Machine-learning estimates, not calculations

At the ML-estimated r2SCAN+rVV10 level, SrNiF6(10-10) (R-3m) covered by YPtSb(110) (F-43m) shows a work of separation of 3 J/m². At the ML-estimated r2SCAN+rVV10 level, C2/m Sc2Si2O7(010) on P42/mnm TiO2(101) shows a work of separation of 1.1 J/m².